formula & functional & remark & Φ$_{Bn}$ [eV] \\
\hline
NiAs on GaAs(001) & ML-r2SCAN with HSE06 band edges & this method failed a lab check & 0.77 \\
PtAl$_2$/AlN(10$\bar{1}$0) metal-semiconductor junction & ML-r2SCAN with HSE06 band edges & this method failed a lab check & 2.83 \\
Ta$_2$Ni/AlGaN$_2$(0001) metal-semiconductor junction & ML-r2SCAN with HSE06 band edges & this method failed a lab check & 1.08 \\
LaRh$_2$/SiGe(110) metal-semiconductor junction & ML-r2SCAN with HSE06 band edges & this method failed a lab check & 0.71 \\